Estimates, from a fitted model

For each compound: ML-estimated energy gap [eV]; ML-estimated low-frequency dielectric constant; ML-estimated melting point [K]
HfS₁.₈Te₀.₂ | 1.11 27 1728
CaV₂S₃.₉₈Cl₀.₀₂ | 0.85 15 1613
bromine trichloride (BrCl₃) | 2.70 3.7 201
Mn6 O1 Se5 | 2.62 12 1496
Sb₀.₁₈Cd₀.₉Al₀.₁Te₀.₈₂ | 1.29 12 1145
Al₀.₃Mg₀.₇N | 3.64 11 1755
Rb2ZnGe3Se8 | 2.27 9 901
NaFeAsS3 | 1.55 12 871
Sr₀.₂₅Ca₀.₇₅AgSb (P6₃/mmc, No. 194) | 0.60 21 1356
H9 N1 O1 Si1 Ta2 | 3.71 9 640
Ba2 Dy1 O6 V1 | 2.72 22 2278
Te5 Tl1 Zn3 | 0.92 15 958
Ag1 As2 Bi1 S6 | 1.41 33 825
GaS₀.₅Te₀.₅ | 1.89 11 1067
Ga2 Li2 S6 Si1 | 4.07 8 1152
Ni0.8Cu3.2O3 | 1.52 9 1388